Surrogate-model predictions

tetragonal ZrO₂ [P4₂/nmc], migration of the Cl_O–V_O pair, 3+ charge state
functional: ML-r²SCAN
migration barrier: 2.02 eV

quartz (SiO₂) [P3₂21], Be_Si–Cuᵢ pair
functional: estimated HSE
binding energy Eb for neutral pair from neutral constituents (positive means attraction): 7.4 eV

4H-SiC [P63mc], Ba on Si's site next to interstitial O
functional: surrogate HSE
remark: shallow levels aren't counted
donor ionization energy (1+/0): 2.53 eV

HfO2 [Pca21], N migration by the vacancy mechanism, polar orthorhombic, on O's site, paired with a vacancy of O, charge +3
functional: surrogate r²SCAN
migration barrier: 1.13 eV

monoclinic InGaZnO₄ [P2/m], Ge_Zn–S_O pair, ordered alloy
functional: ML-HSE
binding energy Eb for Fermi level at the conduction band minimum (positive means attraction): -0.1 eV

wurtzite GaN [P63mc], Al on Ga's site next to Ba on Ga's site
functional: ML-predicted HSE
binding energy Eb for neutral pair from neutral constituents (positive means attraction): 0.21 eV

beta-Ga2O3 [C2/m], Ba on Ga's site next to interstitial H
functional: ML-predicted HSE
binding energy Eb for Ba_Ga¹⁻ + Hᵢ¹⁺ -> (Ba_Ga-Hᵢ)⁰ (positive means attraction): 0.84 eV

sapphire (Al₂O₃), Ga_Al–I_O pair
functional: ML-predicted HSE
binding energy Eb for neutral pair from neutral constituents (positive means attraction): 1.13 eV

zinc-blende GaAs [F-43m], F on As's site next to interstitial Fe
functional: estimated HSE
remark: shallow levels aren't counted
(1-/2-) defect level above the top of the valence band: 1.26 eV

zinc-blende ZnSe [F-43m], F on Se's site next to La on Zn's site
functional: ML-HSE
remark: shallow levels aren't counted
(2+/0) defect level above the top of the valence band: 1.69 eV

wurtzite ZnO [P6₃mc], migration of the Ti interstitial, 4+ charge state
functional: ML-r²SCAN
migration barrier: 1.42 eV

rutile SnO2 [P42/mnm], Si on Sn's site next to a vacancy of O
functional: ML-HSE
remark: shallow levels aren't counted
(1+/0) defect level above the top of the valence band: 2.8 eV

c-BN, Nb_B–Ni_B pair
functional: surrogate HSE
remark: shallow levels aren't counted
(2+/1+) defect level above the top of the valence band: 0.38 eV

cubic Sc₂O₃ [Ia-3], Mn_Sc–Ti_Sc pair
functional: ML-HSE
remark: shallow levels aren't counted
(2-/3-) defect level above the top of the valence band: 5.44 eV

wurtzite BeO, C_O–Nᵢ pair
functional: ML-HSE
remark: shallow levels aren't counted
(3-/5-) defect level above the top of the valence band: 8.17 eV

ceria (CeO₂), vacant O site neighboring Cu on the Ce site
functional: ML-HSE
binding energy Eb for neutral pair from neutral constituents (positive means attraction): 4.89 eV

2H-WS₂, As_S–C_W pair
functional: estimated HSE
remark: shallow levels aren't counted
(1-/2-) defect level below the bottom of the conduction band: 0.3 eV

cubic GaP, Se_P–Feᵢ pair
functional: ML-predicted HSE
remark: shallow levels aren't counted
(2+/1+) defect level above the top of the valence band: 0.64 eV